Calculated results with some random noise added

When Sr on Hf's site next to Y on Hf's site in monoclinic HfO2 in P21/c is calculated with approximate HSE06, the binding energy of the complex for (Sr_Hf–Y_Hf)³⁻ formed from Sr_Hf²⁻ + Y_Hf⁻ (positive means attraction) is -0.07 eV.